Machine-learning estimates for possibly hypothetical materials (not first-principles results).

Ti2Hf2AlC3 (21-30) surface [No. 186] by ML-r2SCAN → γ_surf 2.3 J/m^2
ZrSnO4 [Cmmm], Sb on Zr's site by an ML model of the study of a defect (r²SCAN, against HSE06's band edges, with one trapped carrier's self-interaction removed) (remark: further charges may be stable) → defect formation energy at mid-gap under the most favorable growth conditions -0.8 eV
NbIr3 [No. 194] by ML-r2SCAN → G-modulus 202 GPa
Zn2V2O7(021) [C2/m]/B6O(01-12) [R-3m] by ML-r²SCAN+rVV10 (remark: this method failed a lab check) → work per unit area to separate the interface into two free surfaces 2.7 J/m^2
trigonal boria-structured B2O3(01−11) with an Ag(001) overlayer by ML-r²SCAN+rVV10 with HSE06 band edges → n-type Schottky barrier height 2.7 eV
Te3SO8 (001) surface [No. 2], from the bulk band edges by ML-HSE06 → ionization potential 7.1 eV
CaF2(111) [Fm-3m]/SnSb2Te4(0001) [R-3m] by ML-r²SCAN+rVV10 (remark: this method failed a lab check) → work per unit area to separate the interface into two free surfaces 0.2 J/m^2
Ca2NdTaO6 [No. 225] by ML-r2SCAN → ΔHf -3.2 eV per atom
β-Al0.75In0.5Ga0.75O3/β-Ga2O3 heterojunction on β-Al0.5Ga1.5O3(010) by an ML model of a dielectric-dependent hybrid+SOC (remark: this method failed a lab check) → valence-band edge of β-Al0.75In0.5Ga0.75O3 above that of β-Ga2O3 0.1 eV
K2NaIrBr6 [R-3] by ML-r²SCAN+rVV10 → effective mass of a hole (m*h) 3 m_0
As [No. 225], dilute solid solution of iron by ML-r2SCAN → solution energy relative to the elemental solute 0.3 eV
TaZn3Ni3H11 [No. 129] by ML-r2SCAN → predicted electronic band gap 0.0 eV
amorphous Te-As-Ge (37 at.% As and 17 at.% Ge, balance Te) by ML-r2SCAN (remark: a learned potential made the glass) → static relative permittivity εr 21
epsilon-Fe3N by ML-r2SCAN → ρ(300 K) 52 uOhm cm
Y4In8FeSi2Ge4 [Cmmm], (010) surface by ML-r2SCAN → γ_surf 0.8 J/m^2
SnCuPtS3 [No. 19] by ML-r2SCAN → ion-clamped dielectric constant 16
FeZnCl5 [No. 12] by ML-HSE06, on the structure from r²SCAN+U → ion-clamped dielectric constant 3.3
AgCuZnSiTe4 [No. 82], Al_Si defect by ML-DD-RSH-CAM (remark: further charges may be stable) → (-1/0) charge transition level above the VBM 0.0 eV
La6ScMg5 [No. 65] by ML-r2SCAN → G-modulus 19 GPa
RbCs2BO3 [No. 59], Sr_Cs defect by ML-HSE06 (remark: further charges may be stable) → (0/+1) charge transition level above the VBM 4.1 eV
film of TaAl3 on SiGe(001) by ML-r²SCAN with HSE06 band edges (remark: this method failed a lab check) → n-type Schottky barrier height 0.6 eV
Ni2Ag2Zn3Ge [No. 115] by ML-HSE06 → predicted electronic band gap 0.0 eV
InAl3As4 [No. 215], H_i defect, Δμ at the growth limit of lowest defect ΔHf by ML-r²SCAN+rVV10 with HSE06 band edges (remark: further charges may be stable) → E_form (EF at midgap) 2.0 eV
Zr on amorphous ZrO2 by ML-r2SCAN (remark: a learned potential made the glass) → unrelaxed work of separation 4.2 J/m^2
Ba0.5Sr0.5ZrO3/Ba0.5Pb0.5TiO3 heterojunction on BaSnO3(001) by an ML model of a dielectric-dependent hybrid+SOC (remark: this method failed a lab check) → conduction-band edge of Ba0.5Pb0.5TiO3 above that of Ba0.5Sr0.5ZrO3 -1.8 eV
monolayer BiOCl on VN(100) by ML-r²SCAN+rVV10 → unrelaxed work of separation W_sep 0.4 J/m^2
Ag3(NO3)2(N3) [No. 36], Vac_Ag migration, ion charge: 1, path: the easiest by ML-r²SCAN on a learned potential's paths → migration energy barrier 0.3 eV
Pr3TaO7 [No. 63], temperature: 300 by ML-r2SCAN → isotopically pure average lattice thermal conductivity at 300 K (r2SCAN, BTE) 2.4 W/(m·K)
AcOI [No. 129] by ML-HSE06 → predicted electronic band gap 4.8 eV
RbNaLiP7 [No. 2] by ML-r2SCAN → predicted electronic band gap 2.2 eV
C12H22BN [No. 4] by ML-r²SCAN+rVV10 → predicted electronic band gap 4.7 eV
Sn(100) on Li3PO4(010) (lithiophosphate structure) by ML-r²SCAN+rVV10 (remark: this method failed a lab check) → reversible work per unit area to separate the interface into two free surfaces 0.3 J/m^2